Estimated by a model fitted to DFT

ML-estimated HSE06 gives the I_O-Fe_i pair in monoclinic HfO2 in P21/c a Fermi-level-dependent binding energy at mid-gap of 0.06 eV.
estimated HSE06 gives the first-neighbour pair formed by the P-on-O substitution and a single Ta atom replacing Al in α-Al2O3 a binding energy with pair and constituents neutral of 3.57 eV.